Properties predicted by machine learning for materials that may not exist (not simulated directly).

Ca6ZrO8 (Fm-3m), (210) surface / ML-DFT (r2SCAN) / ionization potential 4.32 eV
GeO (Pca21), As on Ge's site, in the growth that favours it most / ML-r2SCAN+rVV10 with HSE06 band edges (remark: further charges may be stable) / formation energy with Fermi level in mid gap 1.67 eV
In0.1875Al0.125Ga0.6875As0.125P0.875/GaAs heterojunction on GaSb(001) / ML-HSE06+SOC (remark: this method failed a lab check) / electron barrier from the first layer into the second -0.31 eV
LuMgCrS4 (Imma) / ML-DFT (r2SCAN) / electronic permittivity 6.04